compound  functional  remark  electron Schottky barrier [eV]
pentatungsten trisilicide/cadmium telluride (001) Schottky junction  ML-r2SCAN with HSE06 band edges  this method failed a lab check  0.43
GdB6 on InAlAs2(001)  ML-r2SCAN with HSE06 band edges  this method failed a lab check; 4f levels left out  0.31
LaNi3/SiGe(110) Schottky junction  ML-r2SCAN with HSE06 band edges  this method failed a lab check  0.66
ScIr/aluminum phosphide (001) Schottky junction  ML-r2SCAN with HSE06 band edges  this method failed a lab check  0.45
hafnium monosilicide/AlGaN2(10-10) Schottky junction  ML-r2SCAN with HSE06 band edges  this method failed a lab check  1.53
gold diantimonide/diamond(100) Schottky junction  ML-r2SCAN with HSE06 band edges  this method failed a lab check  4.42
Au3In/gallium nitride (0001) Schottky junction  ML-r2SCAN with HSE06 band edges  this method failed a lab check  0.91
cobalt disilicide/AlGaN2(10-10) Schottky junction  ML-r2SCAN with HSE06 band edges  this method failed a lab check  1.57
Hf2Ni/aluminum phosphide (001) Schottky junction  ML-r2SCAN with HSE06 band edges  this method failed a lab check  0.50
V3Ge/silicon(111) Schottky junction, with As segregation  ML-r2SCAN with HSE06 band edges  this method failed a lab check  0.41
dimolybdenum boride/aluminum antimonide (110) Schottky junction  ML-r2SCAN with HSE06 band edges  this method failed a lab check  0.79
copper diselenide/silicon(111) Schottky junction  ML-r2SCAN with HSE06 band edges  this method failed a lab check  0.39
Hf2Pd/silicon(100) Schottky junction, with Cl segregation  ML-r2SCAN with HSE06 band edges  this method failed a lab check  0.32
IrGe on 3C-SiC(001)  ML-r2SCAN with HSE06 band edges  this method failed a lab check  0.72
Nb3Pb/zinc oxide (0001) Schottky junction  ML-r2SCAN with HSE06 band edges  this method failed a lab check  -0.62
YC2 on GaP(110)  ML-r2SCAN with HSE06 band edges  this method failed a lab check  1.12